ML-hybrid DFT (HSE06) predicts that Ag2MgF4 in Cmce has an electronic permittivity of 2.64.

ML-hybrid DFT (HSE06) predicts that Zn₂SrF₆ in P3̄1m, trigonal has an electronic permittivity of 2.09.

ML-hybrid DFT (HSE06) predicts that Ag₃RbTe₂ in P1̄, triclinic has an electronic permittivity of 7.74.

ML-hybrid DFT (HSE06) predicts that CuCo₂P₂O₈ in P1̄, triclinic has an electronic permittivity of 3.13.

ML-DFT (r2SCAN) gives Sr2Mn3Cd4Ge6S18O3 in C2/c an electronic permittivity by r2SCAN of 5.26.

ML-DFT (r2SCAN) gives CuGaC₄N₄ in Pm3̄m, cubic an electronic permittivity by r2SCAN of 2.73.

ML-hybrid DFT (HSE06) gives BeB₇H₁₄N₇O₈ in P1, triclinic an electronic permittivity of 2.53.

ML-hybrid DFT (HSE06) gives bischofite (MgCl₂·6H₂O) an electronic permittivity of 2.30.